These calculated values have been blurred a little, so none is exact.

This section concerns the YAlO3(100)/cubic ZrO2(110) heterointerface, whose conduction band offset of YAlO3 with respect to ZrO2 in approximate r2SCAN+rVV10 with HSE06 band edges is about 0.7 eV.
Method: approximate r2SCAN; property: migration barrier E_m in the [0 0 1] direction; structure: Pd_i migration in zircon-type HfSiO4 (I4_1/amd, tetragonal, charge state 0); value: 0.01 eV.
Evaluating the valence band offset of GaGeTe with respect to In2Se3-tet for In2Se3-tet/GaGeTe bilayer (remark: this method failed a lab check: barrier for holes) with approximate r2SCAN+rVV10 with HSE06 band edges gives -0.07 eV.
[approximate HSE06 (VASP, unrelaxed)] The change in electron Schottky barrier height for the P-doped a-Ti0.50Si0.50/Si contact (wide sample 4, dopant on Si site 6 in plane 1, coordination: 4 Ti + 3 Si) is 0.05 eV.
When Li_i migration in rhombohedral LaAlO3 (R-3c, rhombohedral, charge state +1) is treated with approximate r2SCAN, the barrier to long-range migration in three dimensions is 0.60 eV.
Approximate HSE06 puts the pairing energy for neutral defects (> 0 is attractive) for an Al–Li defect pair (Al_Ga–Li_i) in gallium nitride (GaN) at -0.43 eV.
Evaluating the valence band offset of PtTeSe with respect to PtTe2 for PtTe2 on PtTeSe (remark: unreliable, as it has next to no gap; this method failed a lab check: barrier for holes) with approximate r2SCAN+rVV10 with HSE06 band edges gives -0.75 eV.
Within approximate r2SCAN+rVV10, the work of separation for the SrF2(111)–Nb(110) interface (remark: this method failed a lab check: a work of adhesion's change between two substrates) comes to about 0.63 J m-2.
Approximate r2SCAN E(impurity at interface) − E(impurity in bulk Si) for the Ge/Si(001) heterostructure with an interfacial Ge or Si atom replaced by Sb (at a coverage of 1.69 × 10¹⁴ atoms cm⁻²): about -0.01 eV.
For a Ca–Ca defect pair (Ca_Al–Ca_Al) in aluminum nitride (AlN), we find the approximate HSE06 pairing energy for neutral defects (> 0 is attractive) to be about -0.03 eV.
For a system consisting of PtTe2 on PtSeS (remark: unreliable, as it has next to no gap), the approximate r2SCAN+rVV10 with HSE06 band edges conduction band offset of PtTe2 with respect to PtSeS is 0.54 eV.
For reference, the approximate HSE06 metastable (1+/0) CTL below the CBM for a Hf–vacancy defect pair (Hf_Y–V_Y) in cubic Y2O3 (Ia-3, cubic) (remark: the host may rearrange around Hf_Y–v_Y(+1)) is about 3.80 eV.
[approximate HSE06 with spin–orbit coupling] The change in electron Schottky barrier height for the Al-for-Si substitution in layer 2 of a-Ti0.50Si0.50/Si interface sample 7 (site 2, NN: 1 Ti + 4 Si) is 0.4 eV.
Next is a film of Pd13Te3(100) on Sr2ZnN2(001) (remark: this method failed a lab check: work of separation), where approximate r2SCAN+rVV10 puts the work of separation at about 2.20 J m-2.
